Estimated by a model fitted to DFT

* Pm-3m FeRh(110) on Pm-3m Mg3NF3(100): ML-estimated r2SCAN+rVV10 (remark: this method failed a lab check: work of separation) work of interfacial separation 1.8 J m-2
* Ti2GaN(0001) [P6_3/mmc]/Hf(10-10) [P6_3/mmc] stack: ML-estimated r2SCAN+rVV10 work of interfacial separation 4.07 J m-2